| Formula | Space group | System | Theory | Defect formation energy E_form of a closely spaced antisite pair [eV] |
|---|---|---|---|---|
| Sn2MoO7 | Pa-3 | single Mo ↔ Sn site swap, charge: 0 | ML-r²SCAN | 2.06 |
| Al2CuCr2Mo | P4mm | single Cu ↔ Mo site swap, charge: 0 | ML-r²SCAN | 0.51 |